Predictions of a model fitted to DFT for real and hypothetical materials (not simulated directly):

ML-HSE06 with spin–orbit coupling gives an InPSb (Sb fraction 0.5)/In$_{0.9375}$Ga$_{0.0625}$As$_{0.625}$P$_{0.375}$ heterostructure, coherently strained to (001)-oriented AlAs$_{0.125}$Sb$_{0.875}$ an estimated bandgap of InP$_{0.5}$Sb$_{0.5}$ of 0.482 eV.
ML-r2SCAN+U and HSE06 gives CoSnF$_{7}$ (space group Imma, #74) an I$_{IR}$ of the strongest band of 651 km/mol.
ML-r2SCAN gives CaHf$_{7}$S$_{12}$ (space group Fm$\bar{3}$m, #225) a daylight transmission at 10 nm thickness of 79.4 %.
ML-r2SCAN+rVV10 with HSE06 band edges gives Si on Mg's site in MgCd2Te3 (space group Cc) (in the growth that favours it most) (remark: further charges may be stable) an energy of formation for net charge 0 with the electron chemical potential at the VBM of 1.60 eV.